Estimates from a network trained on simulations for known or invented materials

compound; space group; system; method; remark; result
amorphous Al13S87; -; -; an ML model of a learned potential; -; density (d) 1.99 g/cm^3
Mg2Mn(PO4)2; P21/c, #14; V(Mg) migration, ion charge: 2, path: the easiest; ML-r2SCAN+U on a learned potential's paths; -; migration energy 2.13 eV
C10H10N4O2S2; P-1, #2; -; ML-r2SCAN+rVV10; -; valence-band hole effective mass 5.6 m_e
(20-21)-oriented LaRh4Ga6 surface; P-6m2, #187; -; ML-r²SCAN; -; surface formation energy 1.34 J/m2
BaMgZn2; Pnma; (001) surface; ML-r²SCAN; -; vacuum work function 2.74 eV
Hf3Sc13Zn2PdRh3; Pmmm, #47; -; ML-r²SCAN; -; formation energy per atom -0.42 eV atom⁻¹
LiRh2ZrTa3O13; P21, #4; H interstitial; an ML model of the study of a defect (r2SCAN, against HSE06's band edges); further charges may be stable; defect formation energy (DFE) with EF at the center of the band gap, under defect-favoring growth conditions 0.65 eV
Ti4Si6SeS; Amm2, #38; -; ML-r²SCAN; -; formation energy per atom -0.77 eV atom⁻¹